Compound; Method; Remark; Formation energy per atom [eV/atom]
a-SiAlPOx (Si:Al:P = 62:23:15); ML-r²SCAN+rVV10; a learned potential made the glass; -2.90
a-Ag–Ga–Te (13 at.% Ag, 4 at.% Ga and 83 at.% Te); ML-r²SCAN+rVV10; a learned potential made the glass; 0.06
Zr–Ir–Cu–B metallic glass (36 at.% Zr, 36 at.% Ir, 12 at.% Cu and 16 at.% B); ML-DFT-r2SCAN; a learned potential made the glass; -0.57
amorphous titanium zinc oxide (Zn/(Ti+Zn) = 0.23); ML-r²SCAN+rVV10; a learned potential made the glass; -3.02
amorphous Sn80Zn10Ge10 oxide; ML-r²SCAN+rVV10; a learned potential made the glass; -1.72
a-SiGeBaBOx (Si:Ge:Ba:B = 59:21:15:5); ML-r²SCAN+rVV10; a learned potential made the glass; -2.74
a-ZrTiSiSrOx (Zr:Ti:Si:Sr = 36:29:21:14); ML-r²SCAN+rVV10; a learned potential made the glass; -3.38
a-Co–Mo–N (83 at.% Co, 5 at.% Mo and 12 at.% N); ML-DFT-r2SCAN; a learned potential made the glass; 0.14
a-AlHfZrOx (Al:Hf:Zr = 74:15:11); ML-r²SCAN+rVV10; a learned potential made the glass; -3.37
Ni–Ti–Al–B metallic glass (34 at.% Ni, 31 at.% Ti, 29 at.% Al and 6 at.% B); ML-DFT-r2SCAN; a learned potential made the glass; -0.38
a-Ge–As–Se (21 at.% Ge, 47 at.% As and 32 at.% Se); ML-r²SCAN+rVV10; a learned potential made the glass; -0.01
a-BAlHfGeOx (B:Al:Hf:Ge = 48:30:12:10); ML-r²SCAN+rVV10; a learned potential made the glass; -2.78
La–Cr–B metallic glass (79 at.% La, 9 at.% Cr and 12 at.% B); ML-DFT-r2SCAN; a learned potential made the glass; 0.05
a-LuBaAlSiOx (Lu:Ba:Al:Si = 69:18:10:3); ML-r²SCAN+rVV10; a learned potential made the glass; -3.55
W–Ta–B metallic glass (57 at.% W, 27 at.% Ta and 16 at.% B); ML-DFT-r2SCAN; a learned potential made the glass; 0.14
a-BiSnOx (Bi:Sn = 60:40); ML-r²SCAN+rVV10; a learned potential made the glass; -1.54